Estimates from a network trained on simulations

[ML-HSE06 hybrid DFT] Li3O4Sb [P2/c, #13], (010) surface, from the bulk band edges: ionization potential = 7.7 eV